Compound & Symmetry & Method & Reflectance below the gap \\
\hline
K2ZnP2O7 & P42/mnm & ML-DFT (r2SCAN) & 0.048 \\
CaY2Te4 & Pnma & ML-hybrid DFT (HSE06) & 0.21 \\
SrCa2Te3 & P-3m1 & ML-r²SCAN and r²SCAN+rVV10 & 0.17 \\
CsLiGd2S4 & Cmcm & ML-hybrid DFT (HSE06) & 0.14 \\
Gd2CoInO6 & P32 & ML-hybrid DFT (HSE06) & 0.14 \\
SnSF2 & P-31m & ML-hybrid DFT (HSE06) & 0.09 \\
BaSrSi4O4N4 & P1 & ML-hybrid DFT (HSE06) & 0.08 \\
GeIn2S4 & Pmmn & ML-r²SCAN and HSE06 & 0.21 \\
Cs2LiAlF6 & Fm-3m & ML-hybrid DFT (HSE06) & 0.037 \\
Cs2SrCd2S4 & C2/m & ML-r²SCAN and r²SCAN+rVV10 & 0.12 \\
In5Co2O12 & P1 & ML-hybrid DFT (HSE06) & 0.18 \\
Th2HfTe6 & R-3 & ML-r²SCAN and r²SCAN+rVV10 & 0.26 \\
VZn4PH2O10 & P-1 & ML-hybrid DFT (HSE06) & 0.08 \\
HfP2S & P21/m & ML-hybrid DFT (HSE06) & 0.29 \\
SnAsN & P21 & ML-r²SCAN and r²SCAN+rVV10 & 0.30 \\
Al8In3GaP12 & Cm & ML-hybrid DFT (HSE06) & 0.22 \\
Zn2FeP3O8 & R-3m & ML-hybrid DFT (HSE06) & 0.09 \\
CaPb2O2Br2 & C2/m & ML-hybrid DFT (HSE06) & 0.13 \\
Cs5AgSbSIF6 & R3 & ML-r²SCAN and r²SCAN+rVV10 & 0.07 \\
NiTiF6 & R-3 & ML-hybrid DFT (HSE06) & 0.051 \\
LiScO2 & R-3m & ML-hybrid DFT (HSE06) & 0.10 \\
C8H7BF3K & Pca21 & ML-r²SCAN and r²SCAN+rVV10 & 0.055 \\
M-SmTaO4 & - & ML-hybrid DFT (HSE06) & 0.11 \\
Ag3VSe2Te2 & Cmm2 & ML-r²SCAN and r²SCAN+rVV10 & 0.21 \\